Output of a DFT surrogate for possibly hypothetical materials

crystal, space group, system, method, remark, result
Zr7TiF32, No. 72, -, ML-r²SCAN, -, ion-clamped dielectric constant (r²SCAN) 2.49
SrCuSbOSe2, No. 11, "O-site N (NO), in the growth that favours it most", ML-r2SCAN with HSE06 band edges, further charges may be stable, formation energy ΔE_f with the Fermi level at the center of the bandgap 2.53 eV
ScNb3C3, No. 136, -, ML-r²SCAN, -, bulk modulus K 222 GPa
A15 W, -, dilute limit of Te doping, ML-r²SCAN, -, solution energy relative to the elemental solute 3.04 eV
Cs2Se5O16, No. 4, -, ML-r²SCAN, -, bulk modulus K 15.0 GPa
Ba4Ga2Se7, No. 14, "neutral Ba vacancy (VBa), Ba-rich", ML-r²SCAN, -, E_f 6.71 eV
Al(111) on LaGaO3(010) (orthorhombic perovskite structure), -, -, ML-r2SCAN+rVV10 with HSE06 band edges, -, n-type SBH 1.93 eV
Mg4(BH4)(BO3)2Br, No. 2, -, ML-r2SCAN+rVV10, -, predicted band gap 5.30 eV